Predictions of a model fitted to DFT for possibly hypothetical materials (not simulated directly)

Si₂O₃ (space group C2/m), temperature: 300
functional: ML-r²SCAN+rVV10
mean κ_lat at 300 K with no phonon–isotope scattering (r2SCAN phonon BTE): 16.1 W m⁻¹ K⁻¹

Ra3Ca2TiTl6S10 (space group Pnc2), at 300 K
functional: ML-r²SCAN+rVV10
isotope-pure lattice thermal conductivity (LTC): 0.45 W m⁻¹ K⁻¹

Ba₈Ge₃H₂₀Rh (space group I4mm), temperature: 300
functional: ML-r2SCAN
mean κ_lat at 300 K with no phonon–isotope scattering (r2SCAN phonon BTE): 1.78 W m⁻¹ K⁻¹

Yb(GeO₃)Br (space group Pnma), evaluated at temperature T = 300 K
functional: ML-r2SCAN
isotope-pure lattice thermal conductivity (LTC): 3.02 W m⁻¹ K⁻¹